TaV3Ga2O2 (space group P3m1) was studied in ML-DFT-r2SCAN, where its ħω_p equals 2.76 eV.

La8SnAs4O2(011) surface (space group Amm2) was studied in ML-DFT-r2SCAN, where its electron work function equals 2.74 eV.

CdTcF6 (space group R-3) was studied in ML-r2SCAN+rVV10, where its incompressibility equals 26.4 GPa.

Fd-3m LaPt2(111) on Cmcm TlI(010) was studied in ML-r2SCAN+rVV10 (remark: this method failed a lab check), where its ideal work of separation equals 1.18 J m⁻².